Formula	Space group	Case	Functional	Remark	Result
cubic Li$_{3}$AlF$_{6}$ (110) surface	Pm$\bar{3}$n	-	ML-r2SCAN	-	E$_{vac}$ − E$_{VBM}$ 8.87 eV
orthorhombic ZnGaAsTe	Pmma	-	ML-r2SCAN+rVV10	-	lattice contribution to the thermal conductivity at 300 K (directional average, single isotope per element, r2SCAN + BTE) 14.0 W m⁻¹ K⁻¹
monoclinic HfH$_{4}$KN$_{3}$	C2/m	-	ML-r2SCAN and r2SCAN+rVV10	-	high-frequency dielectric constant ε$_{∞}$ 3.55
GaSb/CdSe interface, (001) orientation, at the in-plane lattice constant of GaSb	-	-	ML-HSE06 + SOC	this method failed a lab check	valence-band offset (GaSb minus CdSe) 1.42 eV
tetragonal SrWO$_{4}$	I4$_{1}$/a	O self-interstitial, growth conditions giving the lowest defect formation energy	ML-r2SCAN with HSE06 band edges	further charges may be stable	energy of defect formation with the Fermi level at the gap centre 2.37 eV
Si$_{1-x}$Ge$_{x}$ (x = 0.375)/Hg$_{0.25}$Zn$_{0.375}$Mg$_{0.375}$S interface, (001) orientation, at the in-plane lattice constant of GaAs	-	-	ML-HSE06 + SOC	this method failed a lab check	valence-band offset (Si$_{0.625}$Ge$_{0.375}$ minus Hg$_{0.25}$Zn$_{0.375}$Mg$_{0.375}$S) 1.59 eV
monoclinic Sr$_{4}$Bi$_{6}$Se$_{13}$ (20$\bar{1}$) surface	Pm	-	ML-r2SCAN+rVV10	-	E$_{vac}$ − E$_{VBM}$ 5.26 eV
trigonal RbScCr$_{2}$O$_{8}$	P$\bar{3}$m1	-	ML-r2SCAN	-	hole effective mass 3.15 m₀